Machine-learning estimates, not calculations

When cubic terbium monotelluride (100) deposited on hexagonal hafnium diboride (11-20) is calculated with ML-r2SCAN+rVV10, the interface separation energy is 1.9 J m-2.
We ran ML-r2SCAN+rVV10 on hexagonal NbAu2(11-20) deposited on cubic gallium phosphide (111)B (remark: this method failed a lab check: work of separation) and found that its interface separation energy is 2.3 J m-2.
We ran ML-r2SCAN+rVV10 on Pm-3m RuAl(110) on Pm-3m YMg(100) and found that its interface separation energy is 3.2 J m-2.
When cubic hafnium dodecaboride (111) deposited on cubic germanium(111) is calculated with ML-r2SCAN+rVV10 (remark: this method failed a lab check: work of separation), the interface separation energy is 2.3 J m-2.
We ran ML-r2SCAN+rVV10 on Im-3 IrSb3(110) on F-43m BN(110) and found that its interface separation energy is 0.9 J m-2.
We ran ML-r2SCAN+rVV10 on Pnma NiGe(101) on Pnma LaAsTe(001) (remark: this method failed a lab check: work of separation) and found that its interface separation energy is 1.6 J m-2.
We ran ML-r2SCAN+rVV10 on P4/mmm MnAl(001) on F-43m ScNiSb(100) (remark: this method failed a lab check: work of separation) and found that its interface separation energy is 2.8 J m-2.
We ran ML-r2SCAN+rVV10 on rhombohedral LaCuO3(01-12) deposited on tetragonal CZTS(001) (remark: this method failed a lab check: work of separation) and found that its interface separation energy is 2.1 J m-2.
When orthorhombic Ag2BaSnSe4(001) deposited on orthorhombic TlAgTe(100) is calculated with ML-r2SCAN+rVV10, the interface separation energy is 0.4 J m-2.
When cubic thorium mononitride (111) deposited on rhombohedral barium orthovanadate (0001) is calculated with ML-r2SCAN+rVV10 (remark: this method failed a lab check: work of separation), the interface separation energy is 0.9 J m-2.
We ran ML-r2SCAN+rVV10 on hexagonal chromium aluminum carbide (0001) deposited on cubic magnesium oxide (100) (remark: this method failed a lab check: work of separation) and found that its interface separation energy is 1 J m-2.
We ran ML-r2SCAN+rVV10 on hexagonal LiPd(0001) deposited on orthorhombic chromium monoboride (111) and found that its interface separation energy is 2.9 J m-2.
We ran ML-r2SCAN+rVV10 on hexagonal Hf3Al3C5(0001) deposited on cubic V3Ge(111) and found that its interface separation energy is 3.9 J m-2.
We ran ML-r2SCAN+rVV10 on Pm-3m CuAu3(111) on P63/mmc Ta2GaC(0001) and found that its interface separation energy is 4 J m-2.
We ran ML-r2SCAN+rVV10 on Cmcm CaAg(010) on P42/mnm CrO2(110) and found that its interface separation energy is 3 J m-2.
When Fd-3m LuRh2(111) on Pnnm In4Te3(010) is calculated with ML-r2SCAN+rVV10 (remark: this method failed a lab check: work of separation), the interface separation energy is 1.3 J m-2.